La3Cu3Au [Imm2] was studied in ML-r²SCAN, where its interband ε2 averaged over 800–2500 nm equals 48.8.
ThFeNiGe2 [I-4m2] was studied in ML-r²SCAN, where its d ln M/d ln V equals 1.01.
Within ML-r²SCAN, Ga3Ge2La3Ni [P-62m] is found to have a spectral reflectance R(λ) at 450 nm of 55.4 %.
Within ML-r2SCAN with HSE06 band edges, a Te substitutional on As in As2Mg [I4_122] (remark: further charges may be stable) is found to have a (1+/0) CTL below the CBM of 0.03 eV.
Within ML-r2SCAN+rVV10 shifted to the HSE06 gap, Na2Te [Fm-3m] is found to have a RI at 589 nm of 2.17.
Pt2Si4Sr3 [C2/m] was studied in ML-r²SCAN, where its vt equals 2.62 km s⁻¹.
Within ML-r2SCAN+SOC, CsAuTe [Pmma] is found to have a spin-splitting coefficient αCB of 0.0000 eV Å.
Within ML-r2SCAN+rVV10, ClPbS3Sc [C2/m] is found to have an atomic volume of 23.9 Å3/atom.
Within ML-r²SCAN, As6Cu6Ti [Immm] is found to have an imaginary part of the interband dielectric function at 1.25 eV of 30.9.
Mn3Sb5 [Pnna] was studied in ML-r²SCAN, where its μ_0M_s equals 0.143 T.
Ir5Mo3 [Amm2] was studied in ML-r²SCAN, where its RMS Fermi velocity equals 4.43 ×10⁵ m/s.
Within ML-r²SCAN, Ge2NdRh [Cmcm] is found to have a worst-axis ρ0λ of 37.8 ×10⁻¹⁶ Ω m².